Surrogate-model predictions

| Crystal | Case | Method | Result |
|---|---|---|---|
| bulk 2H-MoS2 | O_i interstitial beside Te in place of one S atom | surrogate HSE06 | complex binding energy for total charge 0 -0.09 eV |
| diamond | P on C's site next to interstitial Be | ML-predicted HSE06 | binding energy (attraction positive) for P_C(+1) + Be_i(0) → P_C–Be_i(+1) 0.17 eV |